Estimates, from a fitted model

For each compound: ML-estimated Debye temperature [K]; ML-estimated formation enthalpy [eV/atom]
Co4Te2Pt3 = 219 -0.21
CsScSb<sub>2</sub>H<sub>2</sub>S<sub>8</sub> = 188 -0.71
P<sub>1.47</sub>Ni<sub>0.53</sub>Cd<sub>11</sub> = 176 -0.04
Al<sub>2</sub>(CrSi)<sub>3</sub> = 641 -0.28
Pd<sub>2</sub>Hf<sub>6</sub>Au<sub>3</sub> = 227 -0.63
orthorhombic CaSi<sub>4</sub> (Cmcm, No. 63) = 495 -0.22
tetragonal Ge<sub>0.03</sub>Zr<sub>0.97</sub>As<sub>1.58</sub>Se<sub>0.39</sub> (P4/nmm, No. 129) = 350 -1.07
Ca5Li2 = 235 -0.03
RbPt = 129 -0.11
Fd-3m Hg2Ru2S7 = 260 -0.39
Ca<sub>4</sub>SiSb<sub>3</sub> = 256 -0.92
LaW = 162 0.20
K<sub>0.2</sub>Ti<sub>0.8</sub>Se<sub>2</sub> = 199 -1.13
orthorhombic Zr<sub>3</sub>Ag<sub>3.76</sub>Au<sub>0.24</sub>Si<sub>4</sub> (Immm, No. 71) = 366 -0.51
Cr<sub>2</sub>GeN = 486 -0.40
ErCoAsO = 308 -1.90
tetragonal TaIrGe<sub>3</sub> (I4mm, No. 107) = 291 -0.34
DyRuB<sub>2</sub> = 483 -0.67
NaCePO = 316 -2.17
LaNi2.67Mn0.33 = 254 -0.29
YTi<sub>6</sub>Si<sub>6</sub> = 619 -0.79
Sr3Bi4Pt3 = 169 -0.77
P21/c Ca4InCN5 = 398 -0.87
TbSiAg = 338 -0.63